Q: What does ML-r2SCAN+rVV10 give for the Pd(001)/Ti-terminated Ti₃AlC₂(0001) (312 MAX structure) interface (remark: this method failed a lab check)?
A: The reversible work per unit area to separate the interface into two free surfaces is 5.8 J/m².

Q: What does ML-r2SCAN+rVV10 give for the Ni(001)/CaZrO₃(001) (orthorhombic perovskite structure) interface (remark: this method failed a lab check)?
A: The reversible work per unit area to separate the interface into two free surfaces is 1.7 J/m².

Q: What does ML-r2SCAN+rVV10 give for the Ni(111)/MoSi-terminated Mo₃Si(001) (A15 structure) interface (remark: this method failed a lab check)?
A: The reversible work per unit area to separate the interface into two free surfaces is 4.3 J/m².

Task: estimate the ML-r2SCAN+rVV10 result for the AgMg(110)/ZrSiO₄(101) (zircon structure) interface (remark: this method failed a lab check).
Answer: reversible work per unit area to separate the interface into two free surfaces 1.3 J/m²

Task: estimate the ML-r2SCAN+rVV10 result for the Ta(110)/W-terminated W₂B(001) (CuAl2 structure) interface (remark: this method failed a lab check).
Answer: reversible work per unit area to separate the interface into two free surfaces 5.8 J/m²

Q: What does ML-r2SCAN+rVV10 give for CuZn(110) on LiAlO2(100) (γ-LiAlO2 structure) (remark: this method failed a lab check)?
A: The reversible work per unit area to separate the interface into two free surfaces is 0.4 J/m².

Q: What does ML-r2SCAN+rVV10 give for Pt3Sn(111) on Al-ended Ti2AlN(0001) (211 MAX structure) (remark: this method failed a lab check)?
A: The reversible work per unit area to separate the interface into two free surfaces is 3.7 J/m².

Task: estimate the ML-r2SCAN+rVV10 result for the Re(0001)/HfO₂(111) (baddeleyite structure) interface (remark: this method failed a lab check).
Answer: reversible work per unit area to separate the interface into two free surfaces 1.6 J/m²

Task: estimate the ML-r2SCAN+rVV10 result for the Ag(111)/LaOCl(001) (matlockite structure) interface (remark: this method failed a lab check).
Answer: reversible work per unit area to separate the interface into two free surfaces 0.4 J/m²

Task: estimate the ML-r2SCAN+rVV10 result for the W(110)/ZnF₂(110) (rutile structure) interface (remark: this method failed a lab check).
Answer: reversible work per unit area to separate the interface into two free surfaces 1.1 J/m²

Q: What does ML-r2SCAN+rVV10 give for CuAu(101) on NaF(001) (rock salt structure) (remark: this method failed a lab check)?
A: The reversible work per unit area to separate the interface into two free surfaces is 0.4 J/m².

Task: estimate the ML-r2SCAN+rVV10 result for the Ni(001)/TaB(111) (CrB structure) interface (remark: this method failed a lab check).
Answer: reversible work per unit area to separate the interface into two free surfaces 5.0 J/m²

Task: estimate the ML-r2SCAN+rVV10 result for the Co(0001)/WSi₂(110) (molybdenum disilicide structure) interface (remark: this method failed a lab check).
Answer: reversible work per unit area to separate the interface into two free surfaces 4.4 J/m²

Task: estimate the ML-r2SCAN+rVV10 result for Pd(001) on MoB2(01−12) (rhombohedral MoB2 structure) (remark: this method failed a lab check).
Answer: reversible work per unit area to separate the interface into two free surfaces 4.1 J/m²

Task: estimate the ML-r2SCAN+rVV10 result for the RuAl(110)/HfSiO₄(100) (zircon structure) interface (remark: this method failed a lab check).
Answer: reversible work per unit area to separate the interface into two free surfaces 1.1 J/m²

Q: What does ML-r2SCAN+rVV10 give for the Ni(111)/TiC(001) (rock salt structure) interface (remark: this method failed a lab check)?
A: The reversible work per unit area to separate the interface into two free surfaces is 3.4 J/m².

Q: What does ML-r2SCAN+rVV10 give for the Ni(001)/BaWO₄(101) (scheelite structure) interface (remark: this method failed a lab check)?
A: The reversible work per unit area to separate the interface into two free surfaces is 0.8 J/m².

Task: estimate the ML-r2SCAN+rVV10 result for the CuAu(101)/SrVO₃(110) (cubic perovskite structure) interface (remark: this method failed a lab check).
Answer: reversible work per unit area to separate the interface into two free surfaces 0.9 J/m²

Task: estimate the ML-r2SCAN+rVV10 result for the Pd(001)/AlN(112̄0) (wurtzite structure) interface (remark: this method failed a lab check).
Answer: reversible work per unit area to separate the interface into two free surfaces 2.3 J/m²

Q: What does ML-r2SCAN+rVV10 give for the Cu₃Au(111)/Al-terminated LiAlO₂(101) (γ-LiAlO2 structure) interface (remark: this method failed a lab check)?
A: The reversible work per unit area to separate the interface into two free surfaces is 1.2 J/m².

Q: What does ML-r2SCAN+rVV10 give for the V(110)/BeO(112̄0) (wurtzite structure) interface (remark: this method failed a lab check)?
A: The reversible work per unit area to separate the interface into two free surfaces is 1.3 J/m².

Task: estimate the ML-r2SCAN+rVV10 result for the Pb(001)/KCl(110) (rock salt structure) interface (remark: this method failed a lab check).
Answer: reversible work per unit area to separate the interface into two free surfaces 0.2 J/m²

Task: estimate the ML-r2SCAN+rVV10 result for the In(101)/MoO₂(010) (tugarinovite structure) interface (remark: this method failed a lab check).
Answer: reversible work per unit area to separate the interface into two free surfaces 0.7 J/m²

Q: What does ML-r2SCAN+rVV10 give for the Ir(111)/TiC(001) (rock salt structure) interface (remark: this method failed a lab check)?
A: The reversible work per unit area to separate the interface into two free surfaces is 3.6 J/m².